# Output of a DFT surrogate for real and hypothetical materials (not calculations)

With ML-DFT-r2SCAN, we obtain for Na in Ta at 650 K a Gibbs free energy of grain boundary segregation of -1.01 eV.